Learned estimates of DFT results for known or invented materials

Q: What does ML-r2SCAN+U give for NiAlO(AsO4) [Pnma]?
A: The K_0 is 143 GPa.

Q: What does ML-r2SCAN give for amorphous SiO2/HfO2 with an oxide layer of 75% Sn and 25% Zr (remark: a learned potential made the glass; this method failed a lab check; the HfO2 is largely crystalline)?
A: The gate threshold voltage shift is -0.057 V.

Task: estimate the ML-r2SCAN+rVV10 with HSE06 band edges result for the Cu(111)/bismite-structured Bi2O3(010) interface.
Answer: φ_Bn 1.25 eV

Task: estimate the ML-r2SCAN+rVV10 result for a-(SnO2)0.649(ZnO)0.304(Ga2O3)0.047 (remark: a learned potential made the glass).
Answer: formation energy E_f -1.73 eV atom⁻¹

Task: estimate the ML-r2SCAN with HSE06's shift result for a-(SrO)0.68(ZrO2)0.22(GeO2)0.1 (remark: a learned potential made the glass; this method failed a lab check).
Answer: estimated Tauc-plot optical bandgap 4.68 eV

Q: What does ML-r2SCAN give for Ta5Mn4Al2Bi5 [Amm2]?
A: The shear elastic modulus is 31.5 GPa.

Q: What does ML-r2SCAN+rVV10 give for the (001) Y2In7Ga8NiN14 surface [P4/mmm]?
A: The surface energy is 0.78 J m-2.

Q: What does ML-HSE06 give for SrZnV2O7 [P21/c]?
A: The estimated band-gap energy is 4.57 eV.

Q: What does ML-r2SCAN+rVV10 with HSE06 band edges give for CaTe(100) (Fm-3m) on top of LiBr(110) (Fm-3m)?
A: The valence-band edge of CaTe above that of LiBr is 2.63 eV.

Task: estimate the ML-r2SCAN result for an amorphous SiO2/HfO2 stack with an oxide layer whose cations are 75% gadolinium and 25% lanthanum (remark: a learned potential made the glass; this method failed a lab check; the HfO2 is largely crystalline).
Answer: gate threshold voltage shift -0.506 V

Task: estimate the ML-r2SCAN result for the (011) Pt2MgSn surface [P21/m].
Answer: work function φ 4.17 eV

Q: What does ML-r2SCAN give for K2Pb2Ti2O7 [P-3]?
A: The estimated band-gap energy is 3.54 eV.

Q: What does ML-r2SCAN with HSE06 band edges give for interstitial Co in CoO [P42/mmc] (remark: further charges may be stable)?
A: The (+/0) charge transition level above the VBM is 2.00 eV.

Task: estimate the ML-r2SCAN+rVV10 result for a-B44C6N46H4 (at.%, 3.035 g/cm3) (remark: a learned potential made the glass).
Answer: modulus of elasticity 498 GPa

Task: estimate the ML-HSE06 result for amorphous Si85Sc11Ta4 oxide (remark: a learned potential made the glass).
Answer: estimated band gap including tail states 5.81 eV

Q: What does ML-r2SCAN+rVV10 with HSE06 band edges give for the NiSi2(111) (Fm-3m)/PoO2(110) (P41212) contact (remark: this method failed a lab check)?
A: The φ_Bn is 1.00 eV.

Task: estimate the ML-r2SCAN+rVV10 result for the MgCl2(0001) (P-3m1)/AlGaN2(110) (Pmc21) [wurtzite (10-10)] interface (remark: this method failed a lab check).
Answer: work of interfacial separation 0.28 J m-2

Q: What does ML-r2SCAN+rVV10 give for the neutral carbon vacancy (V_C) in Li4Tl(CN2)2(NH2) [Cmm2] (C-rich)?
A: The defect formation enthalpy ΔH_f is 2.43 eV.

Task: estimate the ML-r2SCAN with HSE06 band edges result for TiIr on Ge(111) (remark: this method failed a lab check).
Answer: φ_Bn 0.47 eV

Q: What does ML-r2SCAN give for TiV2Cr6InTe5 [P-62m]?
A: The shear elastic modulus is 30.0 GPa.

Q: What does ML-HSEsol give for Cd24Be5SnSe30 [C2]?
A: The estimated band-gap energy is 1.03 eV.

Q: What does ML-r2SCAN+rVV10 give for RbBi2NbO6 [P1]?
A: The estimated band-gap energy is 2.81 eV.

Q: What does ML-r2SCAN+rVV10 give for Sr3InGa4Sb3P4 [P3m1]?
A: The shear elastic modulus is 35.0 GPa.

Q: What does ML-HSE06 give for the (10-1) surface of Cd5AgO6 [C2/m] (from the bulk band edges)?
A: The ionization potential (IP) is 5.41 eV.

Task: estimate the ML-r2SCAN+rVV10 result for a-Al35Nb9N27H29 (2.342 g/cm3) (remark: a learned potential made the glass).
Answer: modulus of elasticity 186 GPa

Q: What does ML-r2SCAN give for the (170) surface of LaPdTl2 [Cmcm]?
A: The work function φ is 3.40 eV.

Task: estimate the ML-r2SCAN+rVV10 with HSE06 band edges result for the PtCoO2(0001) (R-3m)/AgGaSe2(101) (I-42d) contact, coincidence cell 2 (remark: this method failed a lab check).
Answer: φ_Bn 0.40 eV

Task: estimate the ML-HSE06 result for Ca2TiTe6 [R32].
Answer: estimated band-gap energy 0.58 eV

Q: What does an ML model of a learned potential give for a-(SiO2)0.667(Al2O3)0.28(Ta2O5)0.053?
A: The mass per unit volume is 2.86 g cm⁻³.

Task: estimate the ML-r2SCAN+rVV10 result for amorphous Si51Al32B17 oxynitride with 15% N (remark: a learned potential made the glass).
Answer: density (d) 2.49 g cm⁻³

Q: What does ML-r2SCAN+rVV10 give for bilayer SrB2P2H10 (remark: this method failed a lab check)?
A: The interlayer separation energy is 0.218 J m-2.

Q: What does ML-r2SCAN+rVV10 give for the Li2S(111) (Fm-3m)/AlN(10-10) (P63mc) interface (remark: this method failed a lab check)?
A: The work of interfacial separation is 1.01 J m-2.